{"compound": "BaPd2SbAs", "space_group": "I4/mmm, no. 139", "method": "ML-DFT-r2SCAN", "K0 [GPa]": 79}
{"compound": "Ce5Fe15Sb16", "space_group": "I-4, no. 82", "method": "ML-DFT-r2SCAN", "K0 [GPa]": 67}
{"compound": "Ba2YMgBiO7", "space_group": "P1, no. 1", "method": "ML-DFT-r2SCAN", "K0 [GPa]": 123}
{"compound": "Pr3TaZn2Ni2", "space_group": "P3m1, no. 156", "method": "ML-DFT-r2SCAN", "K0 [GPa]": 72}